These calculated values have been blurred a little, so none is exact

compound  case  method  energy released by the reaction Ta_Hf(-1) + Zr_Hf(0) → Ta_Hf–Zr_Hf(-1) [eV]
polar orthorhombic HfO2  Zr replacing a Hf atom beside substitutional Ta on the Hf sublattice  approximate HSE06  0.07